Surrogate-model predictions

formula  space group  case  functional  remark  result
HfZrO4  Pc  Se on the O site next to Si at an O site, an ordered alloy  ML-estimated HSE06  shallow levels aren't counted  E(+8/+6) − E_VBM 0.92 eV
α-Al2O3  R-3c  Fe_Al-S_O complex  ML-HSE06  shallow levels aren't counted  transition level above valence band (+3/+2) 0.82 eV